These calculated values have been blurred a little, so none is exact

A pair made of strontium on the hafnium site and yttrium on the hafnium site (Sr<sub>Hf</sub>–Y<sub>Hf</sub>) in HfZrO<sub>4</sub> [Pc] (long-range-ordered alloy) was studied in approximate HSE, where its pair binding energy (energy cost of separating the pair) for (Sr<sub>Hf</sub>-Y<sub>Hf</sub>)<sup>1-</sup> from Sr<sub>Hf</sub><sup>0</sup> + Y<sub>Hf</sub><sup>1-</sup> equals 0.4 eV.
Within approximate HSE, interstitial N next to interstitial N in monoclinic HfO2 [P21/c] is found to have a charge-state transition level (1−/2−) referenced to the VBM of 3.95 eV.
B on Al's site next to B on Al's site in wurtzite AlN [P63mc] was studied in approximate HSE, where its charge-state transition level (1+/0) referenced to the VBM equals 1.5 eV.
Within approximate HSE, a pair made of nitrogen on the oxygen site and hydrogen at an interstitial site (N<sub>O</sub>–H<sub>i</sub>) in C-type Sc<sub>2</sub>O<sub>3</sub> is found to have a pair binding energy (energy cost of separating the pair) for (N<sub>O</sub>-H<sub>i</sub>)<sup>2-</sup> from N<sub>O</sub><sup>1-</sup> + H<sub>i</sub><sup>1-</sup> of 0 eV.
A pair made of beryllium on the boron site and magnesium on the boron site (Be<sub>B</sub>–Mg<sub>B</sub>) in h-BN was studied in approximate HSE (remark: Be_B–Mg_B(-1) has rearranged away from the named sites; Be_B–Mg_B(-2) has rearranged away from the named sites), where its charge-state transition level (1−/2−) referenced to the VBM equals 2.33 eV.
Within approximate HSE, La on Zr's site next to interstitial H in ZrSiO4 [I41/amd] is found to have a pair binding energy (energy cost of separating the pair) for (La<sub>Zr</sub>-H<sub>i</sub>)<sup>0</sup> from La<sub>Zr</sub><sup>1-</sup> + H<sub>i</sub><sup>1+</sup> of 0.07 eV.
Diffusion of nickel-site vanadium via nickel vacancies in fluorite-type NiSi<sub>2</sub> [Fm-3m] was studied in approximate r²SCAN (remark: The search reached its limit of time before it had tried every likely hop, so a lower path is likelier than usual; The final single points moved r2SCAN's barrier by +0.37 eV, so it depends on the k-points, or on which electronic state a run finds; In r2SCAN the search met a form with two or more host atoms on other elements' sites, 2.4 eV under the path's top), where its migration barrier for 3D diffusion equals 2.86 eV.
Within approximate HSE, Cl on O's site next to Mg on Cu's site in Cu2O [Pn-3m] (remark: Cl_O–Mg_Cu(0) can rearrange into a lower defect; Cl_O–Mg_Cu can rearrange into a lower defect) is found to have a charge-state transition level (0/1−) referenced to the VBM of 1.96 eV.
Within approximate HSE, a pair made of oxygen on the carbon site and oxygen on the carbon site (O<sub>C</sub>–O<sub>C</sub>) in 3C-SiC [F-43m] is found to have a charge-state transition level (4+/2+) referenced to the VBM of 0.86 eV.
A pair made of silicon on the gallium site and tellurium on the arsenic site (Si<sub>Ga</sub>–Te<sub>As</sub>) in ZB GaAs was studied in approximate HSE, where its pair binding energy (energy cost of separating the pair) for neutral pair from neutral constituents equals 0.36 eV.
Ru migration by the interstitial mechanism in YOF [R-3m] (rhombohedral, charge +1, unpaired electrons: 1) was studied in approximate r²SCAN (remark: The lowest form's or the saddle's largest moves, in the smaller cell and then in HSE06, add up to over 0.8 Å, so HSE06's value is less sure), where its migration barrier in the (0 0 1) plane equals 3.36 eV.
Within approximate r²SCAN, diffusion of nickel-site silver via nickel vacancies in orthorhombic NiSi [Pnma] is found to have a migration barrier for 3D diffusion of 2.6 eV.
Within approximate r²SCAN, Ta<sub>i</sub> diffusion in θ-Al<sub>2</sub>O<sub>3</sub> [C2/m] (net charge +5) (remark: r2SCAN's barrier changed by +0.77 eV from the smaller supercell to the larger, so it may not be converged in the cell's size; In r2SCAN a form with the displaced host atom further from the guest, or the host further rearranged, lies up to 0.3 eV below the lowest compact form; The r2SCAN search in 240 sites also met a path whose top is at only about 2.1 eV) is found to have a migration energy along [0 1 0] of 2.1 eV.
A pair made of calcium on the lanthanum site and nitrogen on the oxygen site (Ca<sub>La</sub>–N<sub>O</sub>) in rhombohedral LaAlO<sub>3</sub> was studied in approximate HSE (remark: Ca_La–N_O(+5) may not be converged), where its charge-state transition level (5+/4+) referenced to the VBM equals -0.12 eV.
H<sub>i</sub> diffusion in rhombohedral LiTaO<sub>3</sub> [R3c] (singly positive) was studied in approximate r²SCAN, where its migration energy along [1 -1 -1] equals 0.54 eV.
Within approximate HSE, a pair made of phosphorus on the germanium site and hydrogen at an interstitial site (P<sub>Ge</sub>–H<sub>i</sub>) in hexagonal GeO<sub>2</sub> is found to have a pair binding energy (energy cost of separating the pair) for (P<sub>Ge</sub>-H<sub>i</sub>)<sup>2+</sup> from P<sub>Ge</sub><sup>1+</sup> + H<sub>i</sub><sup>1+</sup> of -0.94 eV.
B<sub>i</sub> diffusion in zircon-type HfSiO<sub>4</sub> [I4<sub>1</sub>/amd] (triply positive) was studied in approximate r²SCAN, where its migration energy along [0 0 1] equals 0.75 eV.
Within approximate HSE, a pair made of indium on the cadmium site and sodium on the cadmium site (In<sub>Cd</sub>–Na<sub>Cd</sub>) in sphalerite-type CdTe is found to have a pair binding energy (energy cost of separating the pair) for neutral pair from neutral constituents of 1.39 eV.
A pair made of germanium on a lattice site and tin on a lattice site (Ge<sub>C</sub>–Sn<sub>C</sub>) in diamond (C) was studied in approximate HSE (remark: Ge_C–Sn_C(+2) may not be converged), where its pair binding energy (energy cost of separating the pair) for (Ge<sub>C</sub>-Sn<sub>C</sub>)<sup>2+</sup> from Ge<sub>C</sub><sup>0</sup> + Sn<sub>C</sub><sup>0</sup> + 2 h⁺ equals -1.53 eV.
B<sub>i</sub> diffusion in fluorite-type CoSi<sub>2</sub> [Fm-3m] was studied in approximate r²SCAN (remark: The final single points moved r2SCAN's barrier by -0.30 eV, so it depends on the k-points, or on which electronic state a run finds; In r2SCAN a form with the displaced host atom further from the guest, or the host further rearranged, lies up to 0.7 eV below the lowest compact form), where its migration barrier for 3D diffusion equals 1.48 eV.
Sn<sub>i</sub> diffusion in rutile TiO<sub>2</sub> [P4<sub>2</sub>/mnm] (net charge +4) was studied in approximate r²SCAN, where its migration energy along [1 0 0] equals 1.02 eV.
Within approximate HSE, a pair made of silicon on the gallium site and a missing nitrogen atom (Si<sub>Ga</sub>–v<sub>N</sub>) in wurtzite GaN [P6<sub>3</sub>mc] (remark: Si_Ga–v_N(+4) may not be converged) is found to have a charge-state transition level (4+/2+) referenced to the VBM of 0.67 eV.
P on In's site next to S on P's site in zinc-blende InP [F-43m] was studied in approximate HSE, where its pair binding energy (energy cost of separating the pair) for (P<sub>In</sub>-S<sub>P</sub>)<sup>1+</sup> from P<sub>In</sub><sup>0</sup> + S<sub>P</sub><sup>1+</sup> equals 1.26 eV.
A pair made of magnesium on the gallium site and a missing oxygen atom (Mg<sub>Ga</sub>–v<sub>O</sub>) in β-Ga<sub>2</sub>O<sub>3</sub> [C2/m] was studied in approximate HSE, where its pair binding energy (energy cost of separating the pair) for (Mg<sub>Ga</sub>-v<sub>O</sub>)<sup>1-</sup> from Mg<sub>Ga</sub><sup>1-</sup> + v<sub>O</sub><sup>0</sup> equals 0.14 eV.
Within approximate HSE, Ag migration by the interstitial mechanism in In2O3 [Ia-3] (bixbyite, charge +1) is found to have a migration barrier for 3D diffusion of 1.02 eV.
In<sub>i</sub> diffusion in zinc-blende ZnSe [F-43m] (triply positive) was studied in approximate r²SCAN, where its migration barrier for 3D diffusion equals 1.68 eV.
Within approximate HSE, Ga on Zr's site next to a vacancy of O in monoclinic ZrO2 [P21/c] is found to have a charge-state transition level (1+/1−) referenced to the VBM of 3.25 eV.
A pair made of aluminum on the silicon site and a missing oxygen atom (Al<sub>Si</sub>–v<sub>O</sub>) in Si<sub>2</sub>N<sub>2</sub>O [Cmc2<sub>1</sub>] was studied in approximate HSE (remark: at or just beyond a band edge in HSE06), where its charge-state transition level (1−/2−) referenced to the VBM equals 7.1 eV.
Within approximate HSE, Ga on Si's site next to interstitial Cu in α-quartz SiO2 [P3221] is found to have a charge-state transition level (1+/0) referenced to the VBM of 2.74 eV.
Within approximate HSE, Cu<sub>i</sub> diffusion in diamond-cubic Si [Fd-3m] (net charge 0, unpaired electrons: 1) (remark: At the lowest form or the saddle a carrier is only weakly bound, and spreads over much of the supercell) is found to have a migration barrier for 3D diffusion of 0.53 eV.
Within approximate HSE, Hf on Y's site next to a vacancy of Y in cubic Y2O3 [Ia-3] (remark: the host may rearrange around Hf_Y–v_Y(+2); the host may rearrange around Hf_Y–v_Y(+1)) is found to have a charge-state transition level (2+/1+) referenced to the VBM of 0.34 eV.
Within approximate HSE, a pair made of lithium on the beryllium site and a missing beryllium atom (Li<sub>Be</sub>–v<sub>Be</sub>) in wurtzite BeO [P6<sub>3</sub>mc] (remark: Li_Be–v_Be(+2) can rearrange into a lower defect; the host may rearrange around Li_Be–v_Be(+2); Li_Be–v_Be can rearrange into a lower defect) is found to have a pair binding energy (energy cost of separating the pair) for E<sub>F</sub> at the VBM of 0.07 eV.